Machine-learning estimates, not calculations

B1 MgO, nearest-neighbor pair of Ga substituting for Mg and Ag substituting for Mg by estimated HSE06 (remark: shallow levels aren't counted) → position of the 0/-2 level above the VBM 6.04 eV
monoclinic HfO2 (space group P21/c), Cd on Hf's site next to Zr on Hf's site by ML-estimated HSE06 (remark: shallow levels aren't counted) → position of the +1/0 level above the VBM 0.37 eV
cubic Sc2O3, I on O's site next to Sn on Sc's site by ML-predicted HSE06 → defect-pair binding energy for I_O(+1) + Sn_Sc(-1) → I_O–Sn_Sc(0) 0.83 eV
β-Si3N4 (space group P63/m), single Se atom replacing N next to Zn occupying one Si site by ML-predicted HSE06 → neutral-state association energy 5.7 eV
Ge (space group Fd-3m), Si_Ge bound to a nearest-neighbour Ge vacancy in the -1 charge state, diamond-cubic by ML-predicted r2SCAN → migration energy 0.92 eV
4H-SiC, nearest-neighbor pair of a Zn_C substitution and a F atom occupying a C site by surrogate HSE06 → binding energy (positive if they attract) (F_C(+1) + Zn_C(-2) → F_C–Zn_C(-1)) 2.17 eV
wurtzite AlN (space group P63mc), complex of the nitrogen vacancy and a vacancy on the nitrogen site by estimated HSE06 (remark: shallow levels aren't counted) → CBM-referenced depth of ε(0/-1) 1.04 eV
α-quartz SiO2, vacancy left by a missing Si atom directly beside B occupying one Si site by ML-estimated HSE06 (remark: shallow levels aren't counted) → transition level above valence band (-2/-3) 5.16 eV
zinc-blende BAs, Si at a site normally held by As as a nearest neighbour of the Al-on-B substitution by surrogate HSE06 → binding energy associated with Al_B(0) + Si_As(-1) + h⁺ → Al_B–Si_As(0) 0.01 eV
α-quartz GeO2 (space group P3121), Mg replacing a Ge atom paired with a F atom at an interstitial site by surrogate HSE06 (remark: shallow levels aren't counted) → transition level above valence band (-1/-2) 3.43 eV
β-Ga2O3, interstitial Cl next to interstitial Co by surrogate HSE06 → binding energy (positive if they attract) (between neutral defects) 1.31 eV
wurtzite GaN, nearest-neighbour configuration of Y on the Ga sublattice and a vacancy left by a missing Ga atom by estimated HSE06 → binding energy (positive if they attract) (Y_Ga(0) + v_Ga(+1) → Y_Ga–v_Ga(+1)) 0.46 eV
monoclinic ZrO2, Cd_Zr-Ge_Zr pair by estimated HSE06 → binding energy (Fermi level at the host's own trapped hole's level) 0.29 eV
silicon, Ag_Si-Br_Si complex by estimated HSE06 → neutral complex dissociation energy 2.61 eV
InP (space group F-43m), interstitial Pt diffusion, zinc-blende, charge +2 by ML-estimated HSE06 → migration barrier 1.1 eV
Hf0.5Zr0.5O2 in hafnia's polar orthorhombic form, with Hf and Zr in alternate (001) planes, complex of substitutional Al on the Hf sublattice and a Mg_Zr substitution by ML-HSE06 (remark: shallow levels aren't counted) → E(-1/-3) − E_VBM 1.68 eV